Estimates for ideal, clean interfaces

## Ni3S2(01-12) (R32) on top of PrCd(100) (Pm-3m)
ML-r²SCAN+rVV10 results
W_sep: 3.4 J m⁻²

## MnPt(110) (P4/mmm) on top of ZnS(10-10) (P63mc)
ML-r²SCAN+rVV10 results
remark: this method failed a lab check: work of separation
W_sep: 1.5 J m⁻²

## KAgO(110) (I4/mmm) on top of CdS(10-10) (P63mc)
ML-r²SCAN+rVV10 results
W_sep: 0.5 J m⁻²

## AlTi4N3(0001) (P63/mmc) on top of W2C(010) (Pbcn)
ML-r²SCAN+rVV10 results
W_sep: 5.4 J m⁻²